These calculated values have been blurred a little, so none is exact

Compound  System  Method  Remark  Result
baddeleyite-type HfO<sub>2</sub>  defect pair of a Lu dopant on a Hf site and a N dopant on an O site  approximate HSE06  the host may rearrange around Lu_Hf–N_O(+1)  transition level above valence band (+1/-2) 2.06 eV
theta-Al<sub>2</sub>O<sub>3</sub>  defect pair of a F dopant on an O site and a F dopant on an O site  approximate HSE06  -  transition level above valence band (0/-1) 5.91 eV